crystal; space group; theory; result
Rb₃BiAs₂O₈; P3̄m1, trigonal; ML-r2SCAN+U; mh 2.5 m_0
C₄H₁₀N₁₄O₃; P1̄, triclinic; ML-r2SCAN+rVV10; mh 11 m_0
La₂OI₃; C2/m, monoclinic; ML-r2SCAN+rVV10; mh 9 m_0
ZrHg₃Te₂Cl₆; P2₁/c, monoclinic; ML-r2SCAN+rVV10; mh 2.3 m_0
AuAgCs₄P₂; C2/m, monoclinic; ML-r2SCAN+rVV10; mh 1.5 m_0
InGa₃B₄O₁₂; R32, rhombohedral; ML-r2SCAN+rVV10; mh 6 m_0
Y₃PdNa₃O₈; R3̄m, rhombohedral; ML-r²SCAN; mh 3.0 m_0
BeNa₂K₂P₂; R3̄m, rhombohedral; ML-r2SCAN, without spin-orbit coupling, averaged at 300 K; average hole effective mass 2.5 m_0
Ru₂LiNaI₅Cl₅; P1̄, triclinic; ML-r2SCAN+rVV10; mh 2.9 m_0
VK₂PSe₃S₃; P2₁/c, monoclinic; ML-r²SCAN; mh 4 m_0
Mg₂BaSb₂; Pnma, orthorhombic; ML-r²SCAN; mh 0.5 m_0
KNaLiSi₂AgS₆; C222₁, orthorhombic; ML-r2SCAN+rVV10; mh 1.7 m_0